Approximate values from a learned model for materials that may not exist

crystal	space group	method	F_vib(298 K) [meV/atom]
CrCl₃	P1̄, triclinic	ML-r2SCAN+U+rVV10	-2
Ca₂AlBi	Cmcm, orthorhombic	ML-r²SCAN	-39
NaLaP₄O₁₂	P1̄, triclinic	ML-r²SCAN	70
RbLi2BO3	Pm	ML-r²SCAN	58
K₃Sc₃SnSe₈	R3̄, rhombohedral	ML-r²SCAN	-36
LiAsO₂	Pnma, orthorhombic	ML-r2SCAN+rVV10	40
Ti₃Ge	P4₂/n, tetragonal	ML-r²SCAN	-4
Ca4SnPd10Pt6	P63mc	ML-r²SCAN	-43
Li₂GaAlO₄	Pmn2₁, orthorhombic	ML-r²SCAN	65
MnZnCu₂Po₂Te₂	P4/nmm, tetragonal	ML-r²SCAN	-61
Ca₂RhCoO₆	P2₁/c, monoclinic	ML-r²SCAN	36
YbAg₃	P6₃/mmc, hexagonal	ML-r²SCAN	-69
Sr₃ScV₃RhO₁₅	R3̄, rhombohedral	ML-r²SCAN	35
BaPr₂MgO₅	Pm, monoclinic	ML-r²SCAN	14
NaRhPb₂	Cmcm, orthorhombic	ML-r²SCAN	-63
Bi10Se3	R-3m	ML-r2SCAN+rVV10	-82
La2S3	P-31c	ML-r²SCAN	-24
B(OH)₃	P2₁2₁2₁, orthorhombic	ML-r²SCAN	185
Li₃FeF₆	I4mm, tetragonal	ML-r2SCAN+U	29
NaYGeSe₄	P2₁, monoclinic	ML-r2SCAN+rVV10	-40
Fr4BaSrSn2Se8	P1	ML-r2SCAN+rVV10	-74
AsSCl	R3m, rhombohedral	ML-r2SCAN+rVV10	-24
AuIrO₂	R3̄m, rhombohedral	ML-r²SCAN	28
Ta₇PtB₈	Pmmm, orthorhombic	ML-r²SCAN	40